Machine-learning estimates, not calculations

{"compound": "hexagonal TaB2(10-12) grown on orthorhombic CsO(010)", "method": "estimated r²SCAN+rVV10", "remark": "this method failed a lab check: work of separation", "work of separation W_sep [J m-2]": 1.7}
{"compound": "body-centered tetragonal In(110) grown on tetragonal SrWO4(001)", "method": "estimated r²SCAN+rVV10", "remark": "this method failed a lab check: work of separation", "work of separation W_sep [J m-2]": 0.4}
{"compound": "I4/mcm Ir3Si(101) on Fm-3m Co2FeAl(111)", "method": "estimated r²SCAN+rVV10", "work of separation W_sep [J m-2]": 4.2}
{"compound": "Pt(001) on Ga-terminated Ti2GaC(0001)", "method": "estimated r²SCAN+rVV10", "remark": "this method has passed no lab check, and failed one on pairs that react", "work of separation W_sep [J m-2]": 4.9}
{"compound": "tetragonal BaSe3(101) grown on cubic InP(111)B", "method": "estimated r²SCAN+rVV10", "work of separation W_sep [J m-2]": 0.9}
{"compound": "trigonal Ac2O3(0001) grown on InSe(0001) (P-6m2)", "method": "estimated r²SCAN+rVV10", "work of separation W_sep [J m-2]": 0.8}
{"compound": "rhombohedral MgCN2(01-12) grown on hexagonal AlN(11-20)", "method": "estimated r²SCAN+rVV10", "work of separation W_sep [J m-2]": 0.7}
{"compound": "P63/mmc Lu(10-11) on Cmcm TiSi2(021)", "method": "estimated r²SCAN+rVV10", "work of separation W_sep [J m-2]": 3.3}